Surrogate-model predictions

Calculations on pyrite-type PtAs2(110) deposited on monoclinic BaBiO3(10-1) with ML-predicted r2SCAN+rVV10 yield a work of separation of 1.55 J/m².
With ML-predicted r2SCAN+rVV10, we obtain for orthorhombic V6Si5(010) deposited on tetragonal InBi(001) a work of separation of 1.55 J/m².
Calculations on Re(0001) on BeO(11−20) (wurtzite structure) with ML-predicted r2SCAN+rVV10 (remark: this method failed a lab check: a work of adhesion's change between two substrates) yield a work of separation of 1.12 J/m².
Calculations on bcc V(100) deposited on cubic PbTe(100) with ML-predicted r2SCAN+rVV10 (remark: this method failed a lab check: work of separation) yield a work of separation of 2.02 J/m².
Calculations on Pt(001) bonded to B-terminated aluminium diboride-structured ScB2(11−21) with ML-predicted r2SCAN+rVV10 (remark: this method has passed no lab check, and failed one on pairs that react) yield a work of separation of 5.11 J/m².
Calculations on wurtzite CuI(0001)B deposited on rhombohedral RbDyS2(0001) with ML-predicted r2SCAN+rVV10 yield a work of separation of 0.26 J/m².
With ML-predicted r2SCAN+rVV10, we obtain for C15 YRh2(111) deposited on cubic K2Se(111) (remark: this method failed a lab check: work of separation) a work of separation of 1.29 J/m².
Calculations on tetragonal TiAl(101) deposited on cubic BeSe(111)A with ML-predicted r2SCAN+rVV10 (remark: this method failed a lab check: work of separation) yield a work of separation of 1.42 J/m².
Calculations on hexagonal Cr2AlC(0001) deposited on tetragonal NaMgAs(001) with ML-predicted r2SCAN+rVV10 (remark: this method failed a lab check: work of separation) yield a work of separation of 0.67 J/m².
Calculations on hexagonal Pd2Ge(10-10) deposited on cubic CuCl(110) with ML-predicted r2SCAN+rVV10 (remark: this method failed a lab check: work of separation) yield a work of separation of 1.01 J/m².
Calculations on hexagonal Nb2AlC(10-10) deposited on hexagonal Tb(0001) with ML-predicted r2SCAN+rVV10 yield a work of separation of 2.83 J/m².
With ML-predicted r2SCAN+rVV10, we obtain for cubic FeCo(110) deposited on trigonal MgBr2(0001) (remark: this method failed a lab check: work of separation) a work of separation of 0.28 J/m².